a-Hf–Lu–Zr–O (29.54 at.% Hf, 3.74 at.% Lu, 0.68 at.% Zr and 66.04 at.% O) | ML-r2SCAN+rVV10 (remark: a learned potential made the glass) | Young's modulus 147 GPa
amorphous IrGaB alloy (atomic ratio Ir:Ga:B = 46:14:40) | ML-DFT (r2SCAN) (remark: a learned potential made the glass; the modulus is about 15% above a fully relaxed glass's) | Young's modulus 156 GPa
RbZr₃Te₂ (No. 129) | ML-DFT (r2SCAN) | G 21.9 GPa
CsSi₃As₃ (No. 55), antisite As on the Si sublattice | ML-hybrid DFT (HSE06) (remark: further charges may be stable) | (0/+) defect level above the top of the valence band 1.04 eV
a-GaSbTe (atomic ratio Ga:Sb:Te = 5:16:79) | an ML model of a learned potential | density ρ 5.93 g cm⁻³
interface between crystalline Mo₃TaN₄ and ZrO₂, with 7 O/nm² at the interface | ML-DFT (r2SCAN) (remark: a learned potential made the glass) | rigid work of separation 3.87 J/m2
Sn₅Te₄ (No. 215) | ML-r2SCAN+rVV10 | incompressibility 25.7 GPa
a-Ta–Nb–O (14.9 at.% Ta, 13.7 at.% Nb and 71.4 at.% O) | ML-DFT (r2SCAN) (remark: a learned potential made the glass) | DC dielectric constant 21.2
a-GeSiAsS (atomic ratio Ge:Si:As:S = 25:8:17:50) | an ML model of a learned potential | density ρ 3.05 g cm⁻³
Si₀.₀₉₃₇₅Ge₀.₈₄₃₇₅Sn₀.₀₆₂₅/SiGe (Ge fraction 0.28125), coherently strained to (001)-oriented GaAs₀.₅Sb₀.₅ | ML-HSE06+SOC (remark: this method failed a lab check) | conduction band offset (Si₀.₇₁₈₇₅Ge₀.₂₈₁₂₅ relative to Si₀.₀₉₃₇₅Ge₀.₈₄₃₇₅Sn₀.₀₆₂₅) -0.33 eV
R3̄m Bi₄Se₃ (0001) deposited on P6₃/mmc WS₂ (0001) | ML-r2SCAN+rVV10 (remark: this method failed a lab check) | ideal work of separation (W_sep) 0.28 J/m2
Ca₃Zn₂Ga (No. 164) | ML-DFT (r2SCAN) | predicted band gap Eg 0.00 eV
Sr₃CoBiO₆ (No. 15) | ML-r2SCAN and HSE06 | static dielectric constant ε0 18.1
amorphous Co50Al41P9 oxide | ML-r2SCAN+rVV10 (remark: a learned potential made the glass) | density ρ 4.06 g cm⁻³
NbNiOs (No. 194) | ML-DFT (r2SCAN) | enthalpy of formation -0.22 eV/atom
NiPdPt₂O₆ (No. 65), Pd-site vacancy | ML-r2SCAN with HSE06 band edges (remark: further charges may be stable) | (-/0) defect level above the top of the valence band 0.29 eV
platinum containing dissolved beryllium at 600 kelvin | ML-DFT (r2SCAN) | Gibbs free energy of grain boundary segregation -0.39 eV
Mg₂Ta₂W₄Ru₃(101) slab (No. 139) | ML-DFT (PBEsol) | work function 4.15 eV
Cu (001) coating on ReO₃ (110) | ML-r2SCAN+rVV10 (remark: this method failed a lab check) | separation work 1.10 J/m2
Sc3Mn8Al (P1) | ML-DFT (r2SCAN) | ωp 1.25 eV
Ti₂Co₅GeBe₂(310) slab (No. 127) | ML-DFT (r2SCAN) | surface energy γ 2.63 J/m2
LaScO3/KTaO3 on K0.5Na0.5TaO3(001) | an ML model of a dielectric-dependent hybrid+SOC (remark: this method failed a lab check) | conduction band offset (KTaO₃ relative to LaScO₃) -2.61 eV
CrSn₄MoO₁₀ (No. 76) | ML-DFT (r2SCAN) | hole effective mass mh* 5.2 m0
LaCoB₃O₇ (No. 67) | ML-r2SCAN+U | hole effective mass mh* 8.6 m0
a-Ti–Nb–La–O (21.9 at.% Ti, 6.3 at.% Nb, 5 at.% La and 66.9 at.% O) | ML-r2SCAN+rVV10 (remark: a learned potential made the glass) | formation energy -3.32 eV/atom
Sc₁₃Fe₃Ge₂B₃ (No. 194) | ML-DFT (r2SCAN) | G 52 GPa
Pm3̄m MgAg (110) contact on C2/m MgMoO₄ (110) | ML-r2SCAN+rVV10 with HSE06 band edges (remark: this method failed a lab check) | n-SBH 0.60 eV
In₀.₁₈₇₅Al₀.₂₅Ga₀.₅₆₂₅As/ZnSSe (Se fraction 0.5625), coherently strained to (001)-oriented Zn₀.₆₈₇₅Cd₀.₃₁₂₅Se | ML-HSE06+SOC (remark: this method failed a lab check) | valence band offset (In₀.₁₈₇₅Al₀.₂₅Ga₀.₅₆₂₅As relative to ZnS₀.₄₃₇₅Se₀.₅₆₂₅) 0.85 eV
Sc₃Ni₇B₂(101̄0) slab (No. 194) | ML-DFT (r2SCAN) | surface energy γ 2.09 J/m2
CaZn6Rh (P4/mmm) | ML-DFT (r2SCAN) | ωp 5.29 eV
ZnTi₄N₃ (No. 194) | ML-DFT (r2SCAN) (remark: without LO-TO splitting) | ω_max(Γ) 619 cm-1
YSnF₇ (No. 4) | ML-DFT (r2SCAN) | enthalpy of formation -3.48 eV/atom